However they are worded, all statements below give machine-learned estimates of the named method's results, not calculations or measurements. Some random noise has been added.

In ML-predicted r²SCAN, the relaxed work of separation (impurity left on the energetically preferred surface) associated with W (110) on LaPO4 (010) with a sheet density of 9.3e14 chlorine atoms per cm² where the two meet (remark: not checked against measurements) is about 0.05 J m⁻².
In this work, the relaxed separation energy per unit area for Ga (010) on W2C (111) with 8.2 carbon atoms per square nanometre trapped beneath the film (remark: not checked against measurements) at the ML-predicted r²SCAN level is 1.9 J m⁻².
In the ML-predicted r²SCAN+rVV10 description of an overlayer of Ca (111) on TiN (110) with 3.0 boron atoms per square nanometre at the buried interface (remark: this method has passed no lab check, and failed one on pairs that react), the relaxed adhesion energy (work per area to split the interface, minimized over which surface keeps the impurity) is about 2.5 J m⁻².
System: the Sn (100)-on-NbN (001) interface carrying 13.4 boron atoms per square nanometre (remark: not checked against measurements); functional: ML-predicted r²SCAN; relaxed separation work (lower of the values for leaving the impurity on the film or on the substrate): 1.2 J m⁻².
With the ML-predicted HSE functional, the interstitial-to-cluster binding energy for the H_i defect attached to a single SbV defect in diamond cubic Si (remark: all defects neutral) works out to 2.5 eV.
If you need the binding energy Eb (neutral pair from neutral constituents, energy released on pairing) for F on Si's site next to Zr on Si's site in diamond cubic Si (Fd-3m), ML-predicted HSE gives 3.2 eV.
Going by ML-predicted r²SCAN+rVV10, the relaxed work of separation for Ru (0001) on Sr-ended SrSnO3 (010) with a sheet density of 1.3e15 hydrogen atoms per cm² where the two meet (remark: this method failed a lab check: a work of adhesion's change between two substrates) should be 0.85 J m⁻².
With ML-predicted HSE, the binding energy (positive if they attract) (between neutral defects) for Al on Si's site next to Re on Si's site in zinc-blende SiGe (F-43m, an ordered alloy) is -0.1 eV.
For the full dissociation energy (cost of separating the cluster into a vacancy and individual dopants, all neutral) of a cluster of two Ge and one Al substituted next to a vacancy in diamond cubic Si (Fd-3m), ML-predicted HSE yields 2.57 eV.
The ML-predicted HSE prediction for the trapping energy (energy released when the neutral cluster binds one more neutral interstitial) of molybdenum at an interstitial site attached to a cluster of three Al substituted next to a vacancy in diamond cubic silicon (Fd-3m) is 2.6 eV.
This section concerns oxygen at an interstitial site placed at the La-on-Si (100) interface (remark: an idealized interface), whose interface segregation energy (referenced to the dopant inside the semiconductor, negative if the best interface site attracts it) in ML-predicted r²SCAN is about -3.0 eV.
The ML-predicted r²SCAN result for the interface segregation energy of an extra zirconium atom between lattice sites at the interface of Ge (111) with an overlayer of Os (remark: an idealized interface) is -3.11 eV.
For a system consisting of interstitial ruthenium at the interface between ZrW2 and Si (110) (remark: an idealized interface), the ML-predicted r²SCAN best-site segregation energy (interface minus semiconductor interior) is -3.8 eV.
Method: ML-predicted HSE; property: total vacancy-dopant binding energy; structure: a vacant site bordered by two C and one N in substitutional positions in Ge (germanium) (remark: all defects neutral); value: about 1.8 eV.
Checked the ML-predicted r²SCAN work of separation (relaxed, with the impurity staying on whichever surface gives the lower energy) for Ga (010)/CoSi (001) with 8.4 fluorine atoms per square nanometre between film and substrate (remark: not checked against measurements) and got 1.41 J m⁻².
Based on ML-predicted r²SCAN+rVV10, the work of separation for TaB (101) covered first with 1.3e15 oxygen atoms per square centimetre and then with Au (001) (remark: this method has passed no lab check, and failed one on pairs that react) is estimated at about 0.4 J m⁻².
The ML-predicted HSE E_bind (neutral pair from neutral constituents, energy cost of separating the pair) for the (Ba_In + Ta_Ga) complex in CuAu-type InGaAs2 (an ordered alloy) is 1.33 eV.
